# Approximate values from a learned model for real and hypothetical materials (not first-principles results)

At the ML-r2SCANh level, Ca5Mg15Nb8O40 (space group P2/c) (remark: without LO-TO splitting) shows a highest optical phonon frequency at Γ of 856 1/cm. According to ML-r2SCAN, La6FeAs2 (space group Imm2) has an ωp of 1.54 eV. According to ML-r2SCAN+U, Cr2MnTeS3 (space group Cm) (remark: without LO-TO splitting) has a highest optical phonon frequency at Γ of 350 1/cm. At the ML-r2SCAN on a learned potential's paths level, Sr migration by the interstitial mechanism in Sr3Ni2 (space group R-3) (path: the easiest) shows a barrier height for migration of 0.20 eV. According to ML-r2SCAN and r2SCAN+rVV10, GaBe2LiSe4 (space group Pc) has an ε(0) of 8.1. According to ML-r2SCAN+rVV10, Pb(111) on Pt-ended PtCoO2(0001) (delafossite structure) (remark: this method failed a lab check) has an interfacial cleavage energy of 3.52 J/m^2. At the ML-r2SCAN level, ordered K1.2Li1.8Pm2TlSb (space group P2_1) shows a ΔEf of -0.58 eV atom⁻¹. According to ML-r2SCAN, Bi2Ca2O5 (space group P2_1/c) has an electron effective mass of 0.66 m0. At the ML-r2SCAN level, amorphous Si52Ta23Ir21Sr4 oxide (remark: a learned potential made the glass) shows a ΔEf of -2.71 eV atom⁻¹. According to ML-r2SCAN with HSE06 band edges, TiCr2 on diamond(110) (remark: this method failed a lab check) has a Schottky barrier to the conduction band of 4.22 eV. According to ML-r2SCAN, Ti4BN3 (space group Pmm2) has an estimated VBM–CBM gap of 0.00 eV. According to ML-r2SCAN+rVV10, C2H3Cl3NaN (space group Pc) has an electron effective mass of 5.2 m0. According to ML-r2SCAN, the (001) face of Tl2GeCl2F4 (space group C2/m) has a surface energy γ of 0.12 J/m^2. According to ML-r2SCAN+rVV10, Tl4In4Te6As2S5 (space group P-1) has an electron effective mass of 0.44 m0. According to an ML model of the study of adsorption in HSE06+D4 (starting from r2SCAN+rVV10's structures), the (110) face of AlPd3Te4 (space group Pm-3m) has a ΔE_O* (HSE06+D4) of 0.50 eV. At the ML-HSE06 with spin–orbit coupling level, In0.5625Ga0.4375As/In0.125Al0.875Sb on InAs0.125P0.875(001) (remark: this method failed a lab check) shows a barrier height for electrons going from In0.5625Ga0.4375As to In0.125Al0.875Sb of 0.91 eV. At the ML-r2SCAN level, ZrBeN2 (space group P3m1) shows an electron effective mass of 0.89 m0. At the ML-r2SCAN level, an YCu2/CdSe (10-10) Schottky junction shows a specific interfacial energy of -1.22 J/m^2. According to ML-r2SCAN, Sr4N2F5 (space group Immm) has a ΔEf of -2.98 eV atom⁻¹. At the ML-r2SCAN level, NpCsO3 (space group P6_3/mmc) shows a shear modulus G of 36.3 GPa. According to ML-r2SCAN, Bi2Te3 (space group P6_3mc) (remark: without LO-TO splitting) has a highest optical phonon frequency at Γ of 153 1/cm. According to ML-r2SCAN, Ta2Zr5Hf3C2N3 (space group P-4m2) has a bulk resistivity at room temperature of 31.5 uOhm cm. At the ML model of the study of adsorption in HSE06 (starting from r2SCAN's structures) level, the (111) face of Ir (space group Fm-3m) shows a CH3 adsorption energy (HSE06) of 0.56 eV. At the ML-r2SCAN level, WGe2 on InGaP2(110) shows a specific interfacial energy of 1.15 J/m^2.